These calculated values have been blurred a little, so none is exact

approximate HSE06 run on monoclinic HfO2 (space group P21/c), C on O's site next to C on O's site (remark: a level of C_O–C_O may be missing) finished: trap level E_t − E_v (-1/-2) = 4.54 eV
approximate HSE06 run on monoclinic HZO (space group Pc), (Ti_Hf–La_Hf) defect complex, modeled as an ordered alloy finished: trap level E_t − E_v (-1/-2) = 3.92 eV
approximate HSE06 run on β-silicon nitride, (P_Si–C_N) defect complex finished: trap level E_t − E_v (0/-2) = 4.63 eV
approximate HSE06 run on cubic indium phosphide (space group F-43m), (Mg_In–Cd_In) defect complex (remark: the host may rearrange around Cd_In–Mg_In(0)) finished: acceptor ionization energy (0/-1) = 0.33 eV
approximate HSE06 run on α-quartz silica (space group P3221), (Zr_Si–C_Si) defect complex finished: trap level E_t − E_v (+1/0) = 1.01 eV
approximate HSE06 run on diamond cubic Si (space group Fd-3m), interstitial C next to interstitial H finished: trap level E_t − E_v (+1/0) = 0.7 eV
approximate HSE06 run on α-quartz germanium dioxide (space group P3121), P_Ge (remark: the host may rearrange around P_Ge(-1)) finished: trap level E_t − E_v (+1/-1) = 5.15 eV
approximate HSE06 run on rocksalt magnesium oxide, (Ti_Mg–B_Mg) defect complex (remark: B_Mg–Ti_Mg(-2) has rearranged away from the named sites; the host may rearrange around B_Mg–Ti_Mg(-2); some electrons of B_Mg–Ti_Mg(-2) may be the host's own; B_Mg–Ti_Mg can rearrange into a lower defect) finished: trap level E_t − E_v (-1/-2) = 5.89 eV
approximate HSE06 run on zincblende gallium phosphide (space group F-43m), (Vac_Ga–Cd_Ga) defect complex (remark: Cd_Ga–v_Ga can rearrange into a lower defect) finished: trap level E_t − E_v (-3/-4) = 1.39 eV
approximate HSE06 run on C-type scandium oxide, (N_O–N_O) defect complex (remark: the host may rearrange around N_O–N_O(+4)) finished: trap level E_t − E_v (+4/+3) = 0.72 eV
approximate HSE06 run on baddeleyite (zirconia), (Vac_O–La_Zr) defect complex finished: acceptor ionization energy (0/-1) = 4.62 eV
approximate HSE06 run on α-Al2O3 (space group R-3c), Mg on Al's site next to Si on Al's site finished: trap level E_t − E_v (+1/0) = 0.8 eV
approximate HSE06 run on wurtzite gallium nitride (space group P63mc), (Vac_N–Sn_Ga) defect complex finished: trap level E_t − E_v (+1/0) = 2.2 eV
approximate HSE06 run on wurtzite zinc oxide (space group P63mc), Vac_Zn finished: trap level E_t − E_v (+1/0) = 0.56 eV
approximate HSE06 run on 4H-silicon carbide, Si-site vanadium next to C-site P finished: trap level E_t − E_v (+1/0) = 1.46 eV
approximate HSE06 run on wurtzite aluminum nitride (space group P63mc), (Vac_Al–Ca_Al) defect complex (remark: Ca_Al–v_Al(+1) can rearrange into a lower defect; the host may rearrange around Ca_Al–v_Al(+1); the host may rearrange around Ca_Al–v_Al(0); Ca_Al–v_Al can rearrange into a lower defect) finished: trap level E_t − E_v (+1/0) = 1.43 eV